Machine-learning estimates, not calculations

hexagonal ThIr5 (0001) grown on W (110) [Im-3m] was studied in ML-r2SCAN+rVV10, where its work of separation equals 6.38 J/m².
orthorhombic Pt2Ge3 (001) grown on cubic GaAs (110) was studied in ML-r2SCAN+rVV10 (remark: this method failed a lab check: work of separation), where its work of separation equals 1.3 J/m².
Within ML-r2SCAN+rVV10, monoclinic TaSb2 (20-1) grown on tetragonal Ba3SiO5 (001) (remark: this method failed a lab check: work of separation) is found to have a work of separation of 0.85 J/m².
P2/c ScNbO4(010) on I4/mmm OsAl2(001) was studied in ML-r2SCAN+rVV10, where its work of separation equals 1.79 J/m².
Within ML-r2SCAN+rVV10, tetragonal MgF2 (100) grown on cubic YNiSb (110) is found to have a work of separation of 0.61 J/m².
NiAl(110) on YSi(111) (CrB structure) was studied in ML-r2SCAN+rVV10 (remark: this method has passed no lab check, and failed one on pairs that react), where its work of separation equals 2.25 J/m².
Within ML-r2SCAN+rVV10, P4/mmm MnIr(112) on Cmcm ScGe(001) is found to have a work of separation of 3.47 J/m².
Within ML-r2SCAN+rVV10, hexagonal NiSb (0001) grown on cubic Pb (100) is found to have a work of separation of 2.17 J/m².
tetragonal BaSe3 (101) grown on rhombohedral Bi2Te2S (0001) was studied in ML-r2SCAN+rVV10, where its work of separation equals 0.33 J/m².
tetragonal TiAlN2 (001) [rock salt (100)] grown on hexagonal NbN (10-12) was studied in ML-r2SCAN+rVV10, where its work of separation equals 3.74 J/m².
orthorhombic BaH2 (100) grown on orthorhombic SrHfO3 (101) was studied in ML-r2SCAN+rVV10, where its work of separation equals 1.67 J/m².
hexagonal LiPd (0001) grown on cubic LaBi (100) was studied in ML-r2SCAN+rVV10, where its work of separation equals 1.78 J/m².
orthorhombic NiGe (001) grown on cubic HfO2 (110) was studied in ML-r2SCAN+rVV10 (remark: this method failed a lab check: work of separation), where its work of separation equals 1.06 J/m².
I4/mcm Ba3SiO5(110) on R-3c InF3(01-12) was studied in ML-r2SCAN+rVV10, where its work of separation equals 2.16 J/m².
Within ML-r2SCAN+rVV10, hexagonal GaN (10-10) grown on cubic YPtSb (110) is found to have a work of separation of 1.43 J/m².
Within ML-r2SCAN+rVV10, cubic SrMg (110) grown on cubic Ir3Ge7 (100) is found to have a work of separation of 2.23 J/m².
hexagonal Ru (0001) grown on cubic Ti3AlC (100) was studied in ML-r2SCAN+rVV10, where its work of separation equals 4.49 J/m².
I41/amd Sn(101) on I4/mmm In(110) was studied in ML-r2SCAN+rVV10, where its work of separation equals 0.99 J/m².
Within ML-r2SCAN+rVV10, Fm-3m Ir(110) on R-3m Y2C(10-14) is found to have a work of separation of 4.8 J/m².
Within ML-r2SCAN+rVV10, cubic SrF2 (111) grown on tetragonal Ba2HfS4 (110) is found to have a work of separation of 0.51 J/m².
rhombohedral PtCoO2 (01-12) grown on orthorhombic V2C (111) was studied in ML-r2SCAN+rVV10, where its work of separation equals 3.65 J/m².
Within ML-r2SCAN+rVV10, cubic BaO (100) grown on rhombohedral Ca2PI (10-14) is found to have a work of separation of 0.59 J/m².
cubic Fe3Si (110) grown on rhombohedral Bi (0001) was studied in ML-r2SCAN+rVV10, where its work of separation equals 1.09 J/m².
cubic Th (111) grown on hexagonal Ti3AlC2 (0001) was studied in ML-r2SCAN+rVV10, where its work of separation equals 3.01 J/m².
Within ML-r2SCAN+rVV10, C2 Ni5Ge3(100) on Cmcm Nb2B3(010) is found to have a work of separation of 4.7 J/m².
Within ML-r2SCAN+rVV10, a Sn (100)/MgGa2O4 (001) (spinel structure) stack (remark: this method failed a lab check: a work of adhesion's change between two substrates) is found to have a work of separation of 0.44 J/m².
Pm-3m ZrRu(110) on P-62m TaN(10-10) was studied in ML-r2SCAN+rVV10, where its work of separation equals 4.12 J/m².
Within ML-r2SCAN+rVV10, cubic DyH2 (110) grown on cubic Pb (111) is found to have a work of separation of 0.92 J/m².
Within ML-r2SCAN+rVV10, cubic YB12 (111) grown on orthorhombic TcP3 (100) (remark: this method failed a lab check: work of separation) is found to have a work of separation of 2.74 J/m².
tetragonal Ba2CaWO6 (101) grown on hexagonal K3As (10-10) was studied in ML-r2SCAN+rVV10, where its work of separation equals 1 J/m².
orthorhombic FeAs2 (010) grown on cubic CsCl (110) was studied in ML-r2SCAN+rVV10, where its work of separation equals 0.23 J/m².
Within ML-r2SCAN+rVV10, a Rh (001)/ReB2 (10−10) (rhenium diboride structure) stack (remark: this method has passed no lab check, and failed one on pairs that react) is found to have a work of separation of 5.61 J/m².